Surrogate-model predictions

| formula | method | separation work [J/m2] |
|---|---|---|
| Sr₃BiN(110) [Pm3̄m] covered by BiAlO₃(112̄0) [R3c] | surrogate r²SCAN+rVV10 | 1.5 |